Within an ML model of the study of adsorption in HSE06 (starting from r2SCAN's structures), the (10-10) surface plane of Li9Sm3Nb5W4 (P63/mmc, no. 194) is found to have an adsorption energy of H by HSE06 of -1.0 eV.

the Sr0.5Pb0.5Hf0.25Ti0.75O3/LaScO3 interface grown on PbZrO3(001) was studied in an ML model of a dielectric-dependent hybrid + spin-orbit coupling (remark: this method failed a lab check), where its electron barrier from the first layer into the second equals 2.5 eV.

Mo in an hcp Co matrix (T = 600 K) was studied in ML-r²SCAN, where its free energy of segregation to grain boundaries equals -0.3 eV.

Within ML-r²SCAN, CsK2Ho(AsO4)2 (Cm, no. 8) is found to have an electronic permittivity of 2.9.

monoclinic Cu2GeSe3(010) with a tetragonal TlInSe2(211) overlayer was studied in ML-r2SCAN+rVV10 (remark: this method failed a lab check), where its work of separation equals 0.5 J/m².

Within an ML model of a dielectric-dependent hybrid + spin-orbit coupling, the β-Al0.25In0.5Ga1.25O3/β-Al0.75In0.5Ga0.75O3 interface grown on β-Al0.25Ga1.75O3(010) (remark: this method failed a lab check) is found to have an electron barrier from the first layer into the second of 0.3 eV.

Within ML-r²SCAN, the (10-11) surface plane of Ti2Ni3Zr (P63/mmc, no. 194) is found to have a work function of 3.7 eV.

The neutral point defect V_Mg in Mg4Te3Se (P-43m, no. 215) (Mg-rich chemical potentials) was studied in ML-r2SCAN+rVV10, where its formation energy equals 4.6 eV.

Within ML-r2SCAN with HSE06 band edges, a TiSb2 contact on Cd2SeTe(110) (remark: this method failed a lab check) is found to have an electron barrier of -0.1 eV.

The (0001) surface plane of ZnBi2Te4 (R-3m, no. 166) was studied in ML-RPBE, where its adsorption energy of C by RPBE equals 4.8 eV.

Within ML-HSE, melt-quenched amorphous Sc-Si-Ta-O (cation ratio Sc:Si:Ta = 57:27:16) (remark: a learned potential made the glass) is found to have an estimated gap with tail states of 5.2 eV.

Within ML-r²SCAN, Rb8Zn12SnS17 (P2/c, no. 13) is found to have a shear modulus of 17 GPa.